Machine-learning estimates, not calculations

Compound & Method & Remark & Ideal work of separation [J/m2] \\
\hline
TaGe$_{2}$(0001)/ZnPdF$_{6}$(0001) stack & ML-predicted r2SCAN+rVV10 & this method failed a lab check: work of separation & 3.4 \\